Machine-learning estimates, not calculations

α-Al2O3 [R-3c], Ca on Al's site next to interstitial N by ML-HSE06 => binding energy of the +1 complex 1.4 eV